{"compound": "Ni6Fe10O21", "space_group": "P-3, no. 147", "method": "ML-r2SCAN+U", "conduction-band effective mass [m₀]": 6.7}
{"compound": "C2H8OClI", "space_group": "P-1, no. 2", "method": "ML-r2SCAN+rVV10", "conduction-band effective mass [m₀]": 1.20}
{"compound": "V2GePb3Br14", "space_group": "P1, no. 1", "method": "ML-r2SCAN+rVV10", "conduction-band effective mass [m₀]": 12.9}
{"compound": "Be3(AsO4)2", "space_group": "P3m1", "method": "ML-DFT (r2SCAN)", "conduction-band effective mass [m₀]": 0.54}